Estimated by a model fitted to DFT

| formula | method | remark | work of separation [J/m²] |
|---|---|---|---|
| hexagonal Sc2O2S(0001) grown on TiO2(100) (P42/mnm) | surrogate r2SCAN+rVV10 | - | 1.1 |
| tetragonal In(101) grown on cubic MgAl2O4(110) | surrogate r2SCAN+rVV10 | this method failed a lab check: work of separation | 0.7 |
| I4/mmm Na4OI2(001) on Fm-3m KCl(100) | surrogate r2SCAN+rVV10 | - | 0.3 |
| hexagonal MoN(10-11) grown on orthorhombic MoO3(100) | surrogate r2SCAN+rVV10 | this method failed a lab check: work of separation | 1.7 |
| tetragonal SrGa4(103) grown on tetragonal NbAs(001) | surrogate r2SCAN+rVV10 | - | 2.8 |
| hexagonal PtSn(10-10) grown on cubic ScPt(110) | surrogate r2SCAN+rVV10 | - | 2.3 |
| hexagonal Zr2InN(0001) grown on hexagonal LaZn5(11-21) | surrogate r2SCAN+rVV10 | - | 3 |
| orthorhombic CrB(010) grown on orthorhombic Pd2B(010) | surrogate r2SCAN+rVV10 | - | 4 |
| cubic SmRh(100) grown on tetragonal Mo5Ge3(110) | surrogate r2SCAN+rVV10 | - | 4.2 |
| tetragonal TiGa3(001) grown on rhombohedral RbPrSe2(0001) | surrogate r2SCAN+rVV10 | this method failed a lab check: work of separation | 0.4 |
| P4/nmm SrTiN2(001) on Fm-3m SnF3(100) | surrogate r2SCAN+rVV10 | - | 0.8 |
| I4/mcm Zr2Ni(110) on Im-3m Nb(111) | surrogate r2SCAN+rVV10 | - | 3.8 |
| cubic ErMg(100) grown on rhombohedral Ti2O3(0001) | surrogate r2SCAN+rVV10 | - | 2.8 |
| orthorhombic AgCd2GaS4(100) grown on rhombohedral NaHoS2(0001) | surrogate r2SCAN+rVV10 | - | 0.5 |
| Fd-3m Y2Ti2O7(100) on P63mc AlN(10-10) | surrogate r2SCAN+rVV10 | - | 1.6 |
| orthorhombic ZrGe2(001) grown on cubic KCl(100) | surrogate r2SCAN+rVV10 | this method failed a lab check: work of separation | 0.4 |